Sr8AsN4 (space group C2/m) was studied in ML-r2SCAN meta-GGA, where its intrinsic resistivity at 300 K equals 83 uOhm cm.
Within ML-r2SCAN meta-GGA, cubic BiYbRa₂O₆ (space group Fm3̄m) is found to have a hole mass of 2.74 mₑ.
Within an ML model of a dielectric-dependent hybrid + spin-orbit coupling, the La₀.₅Y₀.₅InO₃/Ba₀.₅Ca₀.₅Zr₀.₂₅Hf₀.₇₅O₃ interface (substrate: PbSn₀.₅Ti₀.₅O₃(001)) (remark: this method failed a lab check) is found to have a hole barrier from the first layer into the second layer of 0.67 eV.
Within ML-r2SCAN meta-GGA, the (0001) surface of hexagonal NiSm₂As₂ (space group P6₃/mmc) is found to have a specific surface energy of 1.51 J m⁻².
the KTa₀.₂₅Sb₀.₇₅O₃/LaGaO₃ interface (substrate: NdScO₃(001)) was studied in an ML model of a dielectric-dependent hybrid + spin-orbit coupling (remark: this method failed a lab check), where its hole barrier from the first layer into the second layer equals -0.41 eV.
Within ML-r²SCAN+rVV10, a film of AgInO₂(011̄2) on Ge(100) (remark: this method failed a lab check) is found to have a work of separation (WoS) of 1.36 J m⁻².
cubic CdS(110) on top of InAs(110), fit 3 was studied in ML-r²SCAN+rVV10 with HSE06 band edges, where its hole barrier from the film into the substrate equals -1.30 eV.
melt-quenched amorphous Se₀.₆₉Sb₀.₃₁ was studied in ML-r²SCAN+rVV10 (remark: a learned potential made the glass), where its Young's modulus E equals 19.2 GPa.